Q: What does ML-r2SCAN give for the (221) surface of Ni9Zn2Sn in P4/mmm?
A: The surface energy γ is 1.84 J m-2.

Task: estimate the ML-r2SCAN result for the BO₃S₃Y₃ (001) surface in P1̄.
Answer: surface energy γ 0.58 J m-2